Machine-learning estimates, not calculations

Zn(0001) on In2O3(11−20) (corundum structure) / surrogate r2SCAN+rVV10 (remark: this method failed a lab check: a work of adhesion's change between two substrates) / interface separation energy 0.9 J m⁻²
Fm$\bar{3}$m Ir(111) deposited on P4mm BaTiO$_{3}$(210) / surrogate r2SCAN+rVV10 (remark: this method failed a lab check: work of separation) / work of separation per unit area 1.6 J m⁻²
Fm$\bar{3}$m Pd(110) deposited on Im$\bar{3}$m Nb(111) / surrogate r2SCAN+rVV10 / work of separation per unit area 5.4 J m⁻²
Pbcn Mo$_{2}$C(010) deposited on P6$_{3}$mc MgTe(10$\bar{1}$0) / surrogate r2SCAN+rVV10 (remark: this method failed a lab check: work of separation) / work of separation per unit area 1.7 J m⁻²
Fm$\bar{3}$m Ag(111) deposited on P$\bar{3}$m1 MgBe$_{2}$N$_{2}$(0001) / surrogate r2SCAN+rVV10 (remark: this method failed a lab check: work of separation) / work of separation per unit area 1.1 J m⁻²
Im$\bar{3}$m W(100) deposited on P6/mmm La$_{10}$Si$_{8}$O$_{3}$(10$\bar{1}$0) / surrogate r2SCAN+rVV10 / work of separation per unit area 3.8 J m⁻²
Pnma SrZrO$_{3}$(101) deposited on Fm$\bar{3}$m SrS(100) / surrogate r2SCAN+rVV10 / work of separation per unit area 1.7 J m⁻²
Pm$\bar{3}$m TaIr$_{3}$(100) deposited on F$\bar{4}$3m InAs(100) / surrogate r2SCAN+rVV10 (remark: this method failed a lab check: work of separation) / work of separation per unit area 3.3 J m⁻²
Pm$\bar{3}$m LaPd$_{3}$(100) deposited on Fm$\bar{3}$m ThSe(100) / surrogate r2SCAN+rVV10 / work of separation per unit area 2.8 J m⁻²
Fd$\bar{3}$m HfMo$_{2}$(100) deposited on P6/mmm AlB$_{2}$(0001) / surrogate r2SCAN+rVV10 / work of separation per unit area 5 J m⁻²
C2/m TaAs2(20-1) on P-3m1 SnS2(0001) / surrogate r2SCAN+rVV10 (remark: this method failed a lab check: work of separation) / work of separation per unit area 0.3 J m⁻²
Li(110)/BeAl$_{2}$O$_{4}$(101) interface / surrogate r2SCAN+rVV10 (remark: this method failed a lab check: a work of adhesion's change between two substrates) / interface separation energy 1.7 J m⁻²
P6$_{3}$/mmc Ti$_{3}$SiC$_{2}$(0001) deposited on I4/mcm Zr$_{2}$Ni(110) / surrogate r2SCAN+rVV10 / work of separation per unit area 4.6 J m⁻²
Pm$\bar{3}$n Nb$_{3}$Au(100) deposited on Fm$\bar{3}$m Ir(111) / surrogate r2SCAN+rVV10 / work of separation per unit area 5.2 J m⁻²
F$\bar{4}$3m ScPtSb(110) deposited on P4/nmm BaHCl(001) / surrogate r2SCAN+rVV10 / work of separation per unit area 0.6 J m⁻²
Cmcm CaTi$_{2}$O$_{4}$(001) deposited on Pnma InSbS$_{3}$(001) / surrogate r2SCAN+rVV10 (remark: this method failed a lab check: work of separation) / work of separation per unit area 1.2 J m⁻²
Fm-3m HfC(100) on Pm-3m NdCd(111) / surrogate r2SCAN+rVV10 / work of separation per unit area 1.9 J m⁻²
Pnma LaLuO$_{3}$(100) deposited on I4$_{1}$/a BaWO$_{4}$(001) / surrogate r2SCAN+rVV10 / work of separation per unit area 1 J m⁻²
Zn(0001)/ZnO(11$\bar{2}$0) interface / surrogate r2SCAN+rVV10 (remark: this method failed a lab check: a work of adhesion's change between two substrates) / interface separation energy 1 J m⁻²
P2$_{1}$/c SrNb$_{2}$O$_{6}$(010) deposited on R3c BiFeO$_{3}$(11$\bar{2}$0) / surrogate r2SCAN+rVV10 / work of separation per unit area 1.7 J m⁻²
Pm$\bar{3}$m MgAu(111) deposited on R3m InSe(0001) / surrogate r2SCAN+rVV10 (remark: this method failed a lab check: work of separation) / work of separation per unit area 0.5 J m⁻²
Im-3m W(111) on P63/mmc C(0001) / surrogate r2SCAN+rVV10 / work of separation per unit area 1 J m⁻²
Fm$\bar{3}$m TiN(100) deposited on P$\bar{3}$m1 Pr$_{2}$O$_{2}$Se(0001) / surrogate r2SCAN+rVV10 (remark: this method failed a lab check: work of separation) / work of separation per unit area 1 J m⁻²
R-3m CuGaO2(01-12) on I-4 ZnGa2Te4(100) / surrogate r2SCAN+rVV10 / work of separation per unit area 0.3 J m⁻²